# Values estimated by a neural network for known or invented materials (not calculations)

With ML-RPBE, we obtain for the (011) surface of orthorhombic TiRu3 (No. 72) an E_ads of OH (RPBE) of -0.9 eV.
Calculations on the (0001) surface of hexagonal CsNb16C8P4Se8 (No. 187) with an ML model of the study of adsorption in HSE06 (starting from r2SCAN's structures) yield a hydrogen adsorption energy calculated with the HSE06 hybrid functional of 0.5 eV.
Calculations on the (210) surface of orthorhombic TaRhGe (No. 62) with ML-r2SCAN meta-GGA yield a DFT-r2SCAN adsorption energy of atomic fluorine of -1.6 eV.
Calculations on the (101) surface of Co4Ir (Imma) with ML-RPBE yield a hydrogen adsorption energy calculated with the RPBE functional of -0.4 eV.
Calculations on the (110) surface of orthorhombic RbAuP (No. 64) with an ML model of the study of adsorption in HSE06+D4 (starting from r2SCAN+rVV10's structures) yield an adsorption energy E_ads of CO calculated using HSE06 with the D4 dispersion correction of -0.4 eV.
With ML-RPBE, we obtain for the (11-20) surface of trigonal Sc5Cr2In6Co2Rh4 (No. 157) a hydrogen adsorption energy calculated with the RPBE functional of -0.6 eV.
Calculations on the (11-21) surface of hexagonal Fe2As (No. 189) with ML-RPBE yield a nitrogen adsorption energy calculated with the RPBE functional of -0.2 eV.
With ML-RPBE, we obtain for the (131) surface of Ti6WAl5 (Cmmm) a carbon adsorption energy calculated with the RPBE functional of 0.9 eV.
Calculations on the (100) surface of cubic Sc4Ge3 (No. 220) with an ML model of the study of adsorption in HSE06+D4 (starting from r2SCAN's structures) yield a HSE06+D4 adsorption energy of carbon of 1.8 eV.
Calculations on the (210) surface of orthorhombic HfIrGe (No. 62) with ML-r2SCAN meta-GGA yield a DFT-r2SCAN adsorption energy of atomic fluorine of -1.8 eV.
Calculations on the (001) surface of TaZnNi2Ir6W4 (P4/mmm) with ML-r2SCAN meta-GGA yield a DFT-r2SCAN adsorption energy of atomic carbon of 2.1 eV.
Calculations on the (0001) surface of hexagonal Lu3CoGa5 (No. 189) with ML-r2SCAN meta-GGA yield a DFT-r2SCAN adsorption energy of atomic chlorine of -2.8 eV.
Calculations on the (01-11) surface of LaGe2 (P-3m1) with ML-RPBE yield a nitrogen adsorption energy calculated with the RPBE functional of 0.0 eV.
With ML-RPBE, we obtain for the (111) surface of BaThCu2Ge2N2 (P4mm) a nitrogen adsorption energy calculated with the RPBE functional of 0.4 eV.
With ML-RPBE, we obtain for the (11-21) surface of hexagonal PdZnP (No. 189) a hydrogen adsorption energy calculated with the RPBE functional of -0.1 eV.
With ML-RPBE, we obtain for the (110) surface of tetragonal HfTi2N (No. 123) a hydrogen adsorption energy calculated with the RPBE functional of -0.9 eV.